Surrogate-model predictions

formula; symmetry; case; functional; remark; result
c-boron nitride; -; Ta–Se complex (Ta(B)–Se(N)); estimated DFT-HSE06; shallow levels aren't counted; transition level ε(−1/−2) measured from the VBM 5.69 eV
wurtzite ZnO; P63mc; interstitial Be next to interstitial Na; ML-DFT-HSE06; -; E_bind for Be(i)[+2] + Na(i)[+1] + 2 e⁻ → (Be(i)–Na(i))[+1] (positive if bound) -0.47 eV
indium phosphide; -; Re interstitial migration, 1+ charge state; surrogate DFT-r2SCAN; -; migration barrier 1.19 eV
rutile SnO2; P42/mnm; Ca on Sn's site next to Ga on Sn's site; ML-DFT-HSE06; -; E_bind for Ca(Sn)[−1] + Ga(Sn)[−1] → (Ca(Sn)–Ga(Sn))[−2] (positive if bound) 0.2 eV
diamond (carbon); -; Ti–Sn complex (Ti(C)–Sn(C)); ML-DFT-HSE06; shallow levels aren't counted; transition level ε(0/−1) measured from the VBM 4.06 eV
C-type yttrium oxide; -; Ti–Be complex (Ti(Y)–Be(Y)); estimated DFT-HSE06; shallow levels aren't counted; transition level ε(0/−1) measured down from the CBM 1.55 eV
InGaZnO4; P2/m; vacancy of Ga next to interstitial Be, an ordered alloy; estimated DFT-HSE06; shallow levels aren't counted; transition level ε(+2/0) measured from the VBM 0.6 eV
gallium nitride; -; Zr–As complex (Zr(Ga)–As(Ga)); surrogate DFT-HSE06; -; E_bind for As(Ga)[+2] + Zr(Ga)[+1] → (As(Ga)–Zr(Ga))[+3] (positive if bound) -0.79 eV
monoclinic zirconia; -; As interstitial migration, 3+ charge state; estimated DFT-r2SCAN; -; migration barrier 3.04 eV
corundum (alumina); -; Fe–Fe complex (Fe(Al)–Fe(Al)); ML-predicted DFT-HSE06; -; E_bind for neutral pair from neutral constituents (positive if bound) 0.29 eV
zinc selenide; -; Cu–As complex (Cu(i)–As(Se)); surrogate DFT-HSE06; -; E_bind for neutral pair from neutral constituents (positive if bound) 2.72 eV
MgO; Fm-3m; Al on Mg's site next to Fe on Mg's site; ML-estimated DFT-HSE06; -; E_bind for Al(Mg)[+1] + Fe(Mg)[0] → (Al(Mg)–Fe(Mg))[+1] (positive if bound) 0.05 eV
baddeleyite-type hafnium oxide; -; Mn–Ta complex (Mn(i)–Ta(Hf)); estimated DFT-HSE06; -; E_bind for Ta(Hf)[+1] + Mn(i)[+2] → (Ta(Hf)–Mn(i))[+3] (positive if bound) -0.34 eV
β-Ga2O3; C2/m; P on Ga's site next to interstitial C; ML-DFT-HSE06; shallow levels aren't counted; transition level ε(+4/+3) measured from the VBM 1.89 eV
3C-silicon carbide; F-43m; Li–Fe complex (Li(i)–Fe(i)); surrogate DFT-HSE06; shallow levels aren't counted; transition level ε(+2/+1) measured from the VBM 1.41 eV
rhombohedral yttrium oxyfluoride; -; Va(Y)-mediated Fe(Y) diffusion, 3- charge state; estimated DFT-HSE06; -; migration barrier 2.92 eV
rhombohedral lanthanum aluminate; -; W–Li complex (W(La)–Li(La)); estimated DFT-HSE06; -; E_bind for Li(La)[−2] + W(La)[−2] → (Li(La)–W(La))[−4] (positive if bound) -0.3 eV
α-quartz germanium dioxide; -; Va(O)-mediated C(O) diffusion, neutral charge state; ML-estimated DFT-r2SCAN; -; migration barrier 3.1 eV
α-quartz silica; -; S interstitial migration, 2+ charge state; ML-predicted DFT-r2SCAN; -; migration barrier 0.76 eV
wurtzite beryllium oxide; -; Sb interstitial migration, 1+ charge state; estimated DFT-r2SCAN; -; migration barrier 1.58 eV
fluorite calcium fluoride; -; Ga–C complex (Ga(Ca)–C(Ca)); estimated DFT-HSE06; -; E_bind for Fermi energy at mid-gap (positive if bound) 0.17 eV
aluminum nitride; -; Mn–La complex (Mn(Al)–La(Al)); ML-predicted DFT-HSE06; shallow levels aren't counted; transition level ε(+2/+1) measured from the VBM 0.68 eV
C-type scandium oxide; -; N–Ga complex (N(O)–Ga(Sc)); estimated DFT-HSE06; shallow levels aren't counted; transition level ε(+4/+3) measured down from the CBM 4.58 eV
zinc-blende GaAs; F-43m; Fe on Ga's site next to N on As's site; ML-predicted DFT-HSE06; -; E_bind for Fe(Ga)[0] + N(As)[0] → (Fe(Ga)–N(As))[0] (positive if bound) 0.24 eV
germanium; -; C–Cl complex (C(i)–Cl(Ge)); estimated DFT-HSE06; shallow levels aren't counted; transition level ε(0/−1) measured down from the CBM 0.11 eV
β-silicon nitride; -; Sb interstitial migration, 1- charge state; ML-DFT-r2SCAN; -; migration barrier 0.21 eV
orthorhombic yttrium fluoride; -; Pd interstitial migration, neutral charge state; ML-predicted DFT-HSE06; -; migration barrier 0.62 eV
rhombohedral lithium tantalate; -; W interstitial migration, 2+ charge state; estimated DFT-r2SCAN; -; migration barrier 2.16 eV
aluminum arsenide; -; Na–C complex (Na(Al)–C(As)); surrogate DFT-HSE06; -; E_bind for C(As)[−1] + Na(Al)[0] → (C(As)–Na(Al))[−1] (positive if bound) 0.35 eV
zircon-type ZrSiO4; -; Zn interstitial migration, 2+ charge state; ML-DFT-r2SCAN; -; migration barrier 0.07 eV
cubic zinc sulfide; -; Sb–Na complex (Sb(Zn)–Na(Zn)); estimated DFT-HSE06; -; E_bind for neutral pair from neutral constituents (positive if bound) 3.01 eV
c-boron arsenide; -; S–C complex (S(As)–C(As)); estimated DFT-HSE06; -; E_bind for neutral pair from neutral constituents (positive if bound) 2.42 eV